{"compound": "Y2Ru5GeB2", "space_group": "P4/mbm", "method": "ML-r²SCAN", "ħω_p [eV]": 3.56}
{"compound": "Ra2HBr2F", "space_group": "P4/nmm", "method": "ML-r²SCAN", "ion-clamped dielectric constant": 3.24}
{"compound": "platinum silicide/gallium nitride (0001) metal-semiconductor junction", "method": "ML-r²SCAN", "interface energy per unit area [J/m^2]": 1.01}
{"compound": "TaSbO5", "space_group": "Cmce", "system": "(100) slab", "method": "ML-r²SCAN", "ionization potential [eV]": 7.51}
{"compound": "crystalline palladium monocarbide deposited on a-ZrO2", "method": "ML-r²SCAN", "remark": "a learned potential made the glass; this method failed a lab check", "Φ_m,eff [eV]": 4.30}
{"compound": "CaLa2Ga10O19", "space_group": "C2", "system": "Ca diffusing interstitially, ion charge: 2, path: the easiest", "method": "ML-r²SCAN on a learned potential's paths", "migration energy [eV]": 0.99}
{"compound": "amorphous Co47B31Al22 oxide", "method": "ML-r²SCAN+rVV10", "remark": "a learned potential made the glass", "gravimetric density [g cm⁻³]": 3.77}
{"compound": "BaAu4Si", "space_group": "Cmcm", "method": "ML-r²SCAN", "ΔH_f [eV per atom]": -0.45}
{"compound": "Th5GeS4", "space_group": "Immm", "system": "(010) slab", "method": "ML-r²SCAN", "E_vac − E_F [eV]": 2.48}
{"compound": "hafnium boron oxynitride glass (B/(Hf+B) = 0.32, N/(N+O) = 0.32)", "method": "ML-r²SCAN", "remark": "a learned potential made the glass", "static dielectric constant ε_0": 17.2}
{"compound": "amorphous Sb21Ge14Ag65", "method": "ML-r²SCAN+rVV10", "remark": "a learned potential made the glass", "Young's modulus (Y) [GPa]": 48.0}
{"compound": "Ir2Si", "space_group": "I4/mmm", "system": "Ir and Si on each other's sites, charge: 0", "method": "ML-r²SCAN", "swap energy ΔE_swap for two nearby atoms [eV]": 3.27}